Surrogate-model predictions

Pnma BeAl2O4(101) on P63mc ZnO(11-20) by surrogate r²SCAN+rVV10 → work of separation (WoS) 1.62 J/m²
Pm-3m NbRh3(100) on P-421m BaTe3(001) by surrogate r²SCAN+rVV10 (remark: this method failed a lab check: work of separation) → work of separation (WoS) 2.79 J/m²
tetragonal TiAl (001)/monoclinic BiSe2 (10-1) interface by surrogate r²SCAN+rVV10 (remark: this method failed a lab check: work of separation) → work of separation (WoS) 3.79 J/m²
layered hexagonal MgMoN2 (10-12)/orthorhombic CuSbS2 (001) interface by surrogate r²SCAN+rVV10 → work of separation (WoS) 0.88 J/m²
hexagonal SrPd5 (10-10)/β-BeO2H2 (101) interface by surrogate r²SCAN+rVV10 (remark: this method failed a lab check: work of separation) → work of separation (WoS) 0.63 J/m²
face-centered cubic Pt (110)/thortveitite-type In2Si2O7 (110) interface by surrogate r²SCAN+rVV10 (remark: this method failed a lab check: work of separation) → work of separation (WoS) 1.48 J/m²
Fm-3m LiBr(110) on I-42m Cu2CdSnTe4(101) by surrogate r²SCAN+rVV10 → work of separation (WoS) 0.3 J/m²
trigonal BaSb2O6 (10-11)/hexagonal AlN (10-10) interface by surrogate r²SCAN+rVV10 → work of separation (WoS) 2.45 J/m²
L12 ScRh3 (100)/cubic InAs (100) interface by surrogate r²SCAN+rVV10 (remark: this method failed a lab check: work of separation) → work of separation (WoS) 3.46 J/m²
Fe2P-type Pd2Si (10-10)/CrB-type TaB (010) interface by surrogate r²SCAN+rVV10 → work of separation (WoS) 4.44 J/m²
P213 PtAl(111) on P-3m1 MgAl2C2(0001) by surrogate r²SCAN+rVV10 (remark: this method failed a lab check: work of separation) → work of separation (WoS) 2.44 J/m²
TaN (10-10) [P-6m2]/cubic RuTe2 (100) interface by surrogate r²SCAN+rVV10 (remark: this method failed a lab check: work of separation) → work of separation (WoS) 0.64 J/m²
Ru(0001) on LaScO3(010) (orthorhombic perovskite structure) by surrogate r²SCAN+rVV10 (remark: this method failed a lab check: a work of adhesion's change between two substrates) → interfacial cleavage energy 1.49 J/m²
tetragonal CuAl2 (110)/InSe (0001) [P-6m2] interface by surrogate r²SCAN+rVV10 (remark: this method failed a lab check: work of separation) → work of separation (WoS) 0.47 J/m²
bct In (101)/orthorhombic LaInO3 (100) interface by surrogate r²SCAN+rVV10 (remark: this method failed a lab check: work of separation) → work of separation (WoS) 0.9 J/m²
Ag(001) on SnO2-ended BaSnO3(001) (cubic perovskite structure) by surrogate r²SCAN+rVV10 (remark: this method failed a lab check: a work of adhesion's change between two substrates) → interfacial cleavage energy 1.28 J/m²